# Values estimated by a neural network for known or invented materials (not simulated directly)

Al$_3$Ge$_3$Y [No. 57] by ML-r2SCAN meta-GGA => average linear thermal expansivity at T = 300 K 11.6 ppm/K